Surrogate-model predictions for materials that may not exist:

When TlSnI5 [P21/c] is calculated with ML-HSEsol, the predicted band gap is 1.96 eV. When La2Y12VIn2Pd3 [P4/mmm] is calculated with ML-DFT (r2SCAN), the shear modulus is 28.9 GPa. We ran ML-DFT (r2SCAN) on tetragonal CaN₂O₂Sc₃ [P4/mmm, no. 123] and found that its energy of formation is -2.71 eV per atom. We ran ML-r2SCAN+rVV10 with HSE06 band edges on the P6₃/mmc molybdenum disulfide (0001)/Amm2 barium titanate (010) interface and found that its valence offset (film less substrate) is 1.45 eV. When Ca2SnGa7 [P-4m2] is calculated with ML-DFT (r2SCAN), the plasma frequency is 5.15 eV. We ran ML-DFT (r2SCAN) on the (010) monoclinic NbO₅Sb surface [Cc, no. 9] and found that its ionization potential is 7.72 eV. When amorphous Si–B–O–N (32.9 at.% Si, 5.4 at.% B, 37.7 at.% O and 24.1 at.% N) is calculated with ML-r2SCAN with HSE06's shift (remark: a learned potential made the glass; this method failed a lab check), the predicted Tauc gap is 5.27 eV. We ran ML-DFT (r2SCAN) on N in the Ni matrix (T = 500 K) and found that its free energy of segregation to grain boundaries is -0.89 eV.